Within ML-r²SCAN+rVV10, a (110) slab of zinc telluride (ZnTe) (space group F-43m) is found to have a VBM depth below vacuum of 5.39 eV.

A (100) slab of CsCuInP6O18 (space group P-1) was studied in ML-r²SCAN+U+rVV10, where its VBM depth below vacuum equals 7.72 eV.

A (111) slab of BiY3O6 (space group Ia-3) was studied in ML-r2SCAN, where its VBM depth below vacuum equals 4.84 eV.

Within ML-r²SCAN+rVV10, a (010) slab of FrCuFeF6 (space group P1) is found to have a VBM depth below vacuum of 6.10 eV.

The (102) surface of AlC3N5 (space group Pmmn) was studied in ML-r²SCAN+rVV10, where its VBM depth below vacuum equals 6.46 eV.

Within ML-r²SCAN+rVV10, a (010) slab of CdInPTe (space group Pmn2_1) is found to have a VBM depth below vacuum of 5.30 eV.

The (001) surface of NaAlP (space group C2/m) was studied in ML-r²SCAN+rVV10, where its VBM depth below vacuum equals 2.33 eV.

A (010) slab of aluminum tantalate (AlTaO4) (space group Cmmm) was studied in ML-r2SCAN, where its VBM depth below vacuum equals 7.46 eV.

A (21-30) slab of NbV7Te8 (space group P-3m1) was studied in ML-r²SCAN+rVV10, where its VBM depth below vacuum equals 4.52 eV.

Within ML-r2SCAN, a (105) slab of AcBiO2Te (space group I4mm) is found to have a VBM depth below vacuum of 4.31 eV.

A (01-15) slab of Sr4Mg6Ag2S11 (space group R3) was studied in ML-r2SCAN, where its VBM depth below vacuum equals 4.73 eV.

A (10-3) slab of Sr8Li8SbAs7 (space group P2_1/c) was studied in ML-r2SCAN, where its VBM depth below vacuum equals 3.22 eV.

A (010) slab of C16H12O (space group P-1) was studied in ML-r²SCAN+rVV10, where its VBM depth below vacuum equals 5.01 eV.

A (0001) slab of SrScSbO6 (space group P312) was studied in ML-r2SCAN, where its VBM depth below vacuum equals 4.66 eV.

The (10-2) surface of C7H9NO (space group Pc) was studied in ML-r2SCAN, where its VBM depth below vacuum equals 5.25 eV.

Within ML-r2SCAN, the (001) surface of K2BaNb2O7 (space group C2/m) is found to have a VBM depth below vacuum of 4.23 eV.

Within ML-r²SCAN+U+rVV10, a (10-2) slab of TiNb2Cu6O13 (space group P-1) is found to have a VBM depth below vacuum of 6.50 eV.

Within ML-r2SCAN, a (3-11) slab of Cu5MgO8 (space group P-1) is found to have a VBM depth below vacuum of 6.25 eV.

Within ML-r2SCAN, the (111) surface of KAsN2 (space group I-42d) is found to have a VBM depth below vacuum of 3.36 eV.

A (212) slab of BiZn2O2(VO4) (space group Pnma) was studied in ML-r2SCAN, where its VBM depth below vacuum equals 6.54 eV.

A (10-2) slab of gadolinium iodate (Gd(IO3)3) (space group P2_1/c) was studied in ML-r2SCAN, where its VBM depth below vacuum equals 6.94 eV.

Within ML-r2SCAN, the (110) surface of TiTeO4 (space group C2/c) is found to have a VBM depth below vacuum of 6.30 eV.

Within ML-r2SCAN, a (012) slab of PtSnSe (space group Pca2_1) is found to have a VBM depth below vacuum of 5.09 eV.

Within ML-r²SCAN+rVV10, a (010) slab of In2AlAsSe3 (space group Cm) is found to have a VBM depth below vacuum of 5.66 eV.

A (201) slab of Na3LiCe2S6 (space group C2/m) was studied in ML-r2SCAN, where its VBM depth below vacuum equals 5.40 eV.

A (100) slab of MgAg2S2 (space group I4_1/amd) was studied in ML-r2SCAN, where its VBM depth below vacuum equals 5.61 eV.

Within ML-r2SCAN, the (100) surface of Ca2HfO4 (space group C2/m) is found to have a VBM depth below vacuum of 4.81 eV.

Within ML-r2SCAN, a (11-20) slab of Al5Te6 (space group R-3) is found to have a VBM depth below vacuum of 4.99 eV.

A (10-2) slab of CH4N6 (space group P2_1/c) was studied in ML-r2SCAN, where its VBM depth below vacuum equals 6.32 eV.

The (100) surface of Cs4BiSb3 (space group P-1) was studied in ML-r2SCAN, where its VBM depth below vacuum equals 2.22 eV.

The (01-11) surface of KLi3Se2 (space group P-3m1) was studied in ML-r2SCAN, where its VBM depth below vacuum equals 4.19 eV.

The (001) surface of Na2MnNbSe4 (space group P2) was studied in ML-r²SCAN+rVV10, where its VBM depth below vacuum equals 2.53 eV.